Estimated by a model fitted to DFT

When a Si3Ge(110) [P-4m2] [diamond structure (100)]/Bi2MoO6(100) [Pca2_1] junction is calculated with ML-r2SCAN+rVV10, the ideal work of separation (W_sep) is 1.9 J m⁻². We ran ML-r2SCAN+rVV10 on TiSi2(010) (C49 structure) with a W(110) overlayer (remark: this method has passed no lab check, and failed one on pairs that react) and found that its separation work is 5.2 J m⁻². When I4/mcm W5Si3(101) on P21/c Pd7Se2(100) is calculated with ML-r2SCAN+rVV10, the ideal work of separation (W_sep) is 3.8 J m⁻². We ran ML-r2SCAN+rVV10 on P212121 GeF2(101) on P-3m1 ZrSe2(0001) and found that its ideal work of separation (W_sep) is 0.2 J m⁻².